compound  symmetry  case  functional  remark  (0/−1) CTL above the VBM [eV]
Al₂SnB₂O₆F₂  I4₁/amd  S-on-F substitution  ML-r2SCAN with HSE06 band edges  further charges may be stable  2.34
NpNaF₄  I4₁/amd  N-on-Np substitution  ML-r2SCAN with HSE06 band edges  further charges may be stable  1.97
NiBaO₂  Cmcm  N-on-O substitution  ML-HSE06  further charges may be stable  1.38
chalcopyrite SnMgSb₂  -  B-on-Sn substitution  ML-r2SCAN+rVV10 with HSE06 band edges  further charges may be stable  0.00
Zn₇MgSe₈  F4̄3m  Li-on-Mg substitution  ML-r2SCAN with HSE06 band edges  further charges may be stable  0.23
Ag3NSeO3  R3c  Si on N's site  ML-HSE06  further charges may be stable  1.40
C₁₈H₁₂BrN₅O  P1̄  Br vacancy  ML-HSE06  further charges may be stable  2.90
benitoite-type MgKP₃O₉  -  Mg antisite on the K site  ML-DD-RSH-CAM  further charges may be stable  8.32
tungsten disulfide  P6₃/mmc  Tm-on-W substitution  ML-r2SCAN+rVV10 with HSE06 band edges  further charges may be stable; 4f levels left out  0.16
Ac₂LiSbO₆  C2/m  Sr-on-Ac substitution  ML-HSE06  further charges may be stable  0.63
Al₄LaNaS₈  Fddd  Al antisite on the La site  ML-r2SCAN with HSE06 band edges  further charges may be stable  2.83
Mg3Te2Se  Cc  C on Te's site  ML-r2SCAN+rVV10 with HSE06 band edges  further charges may be stable  1.02
P₂Te₂O₉  Cc  N-on-O substitution  ML-r2SCAN with HSE06 band edges  further charges may be stable  1.70
Hg₃Se₂Cl₂  I2₁3  N-on-Se substitution  ML-DD-RSH-CAM  further charges may be stable  2.31
CsLaMgTe3  Cmcm  Cs on Te's site  ML-r2SCAN with HSE06 band edges  further charges may be stable  2.28
CdAg₄P₁₂  Pbcn  Ag antisite on the Cd site  ML-r2SCAN with HSE06 band edges  further charges may be stable  0.05
barium hexathiohypodiphosphate  P2₁/c  N-on-S substitution  ML-r2SCAN+rVV10 with HSE06 band edges  further charges may be stable  1.33
TaMgO₃Cl  P1̄  Li-on-Mg substitution  ML-r2SCAN with HSE06 band edges  further charges may be stable  1.35
AlN  F-43m  Ti on Al's site  ML-HSE06  further charges may be stable  4.68
Y3Au3Sb4  I-43d  Al on Sb's site  ML-HSE06  further charges may be stable  0.38
sodium aluminate  Pbca  Sr-on-Na substitution  ML-r2SCAN with HSE06 band edges  further charges may be stable  5.91
aluminum tantalate  C2/m  C-on-O substitution  ML-r2SCAN with HSE06 band edges  further charges may be stable  3.22
Ga₂K₅Si₄O₁₃F  P2₁/m  F vacancy  ML-HSE06  further charges may be stable  5.10
Fe₂K₄SbTe₄  Pm  N-on-Te substitution  ML-r2SCAN with HSE06 band edges  further charges may be stable  0.84
TlCdN₃O₆  R3  Cl-on-O substitution  ML-HSE06  further charges may be stable  2.10
zinc metasilicate  C2/c  Ge-on-Zn substitution  ML-DD-RSH-CAM  further charges may be stable  7.30
AlYLa₂O₆  P2₁/c  Sn-on-La substitution  ML-r2SCAN with HSE06 band edges  further charges may be stable  2.84
Ga7InSb8  P-1  V on Sb's site  ML-r2SCAN+rVV10 with HSE06 band edges  further charges may be stable  0.21
magnesium selenide  Fm3̄m  La-on-Mg substitution  ML-r2SCAN with HSE06 band edges  further charges may be stable  2.99
CuCd₆Al₄GeS₁₄  P1̄  Cd vacancy  ML-r2SCAN with HSE06 band edges  further charges may be stable  0.46
ZrTiO₄  Cmmm  Ti vacancy  ML-HSE06  further charges may be stable  1.10
SiAsTe₃  R3̄  O-on-Te substitution  ML-HSE06  further charges may be stable  0.74